Approximate values from a learned model for known or invented materials (not first-principles results)

According to ML-r2SCAN, InCTe(21-30) (P-6m2) has an adsorption energy of NH3 by r2SCAN of -1.00 eV.

According to ML-RPBE, Zr$_{5}$Ni$_{2}$Te$_{2}$(100) (Cmce) has an adsorption energy of N by RPBE of -1.05 eV.

At the ML-r2SCAN level, the (11-3) surface of Dy3ZrCu4Sn8 (Cm) shows an adsorption energy of H by r2SCAN of -0.39 eV.

According to an ML model of the study of adsorption in HSE06+D4 (starting from r2SCAN's structures), Cr$_{6}$CN$_{3}$(115) (Amm2) has an adsorption energy of H by HSE06+D4 of -0.84 eV.